Machine-learning estimates, not calculations

[ML-r²SCAN+rVV10] P63/mmc Ru(0001) on Cmcm FeAl6(001): work of separation per unit area = 4.6 J/m2
[ML-r²SCAN+rVV10] Hf₅Te₄(110)/bcc W(111) junction: work of separation per unit area = 2.15 J/m2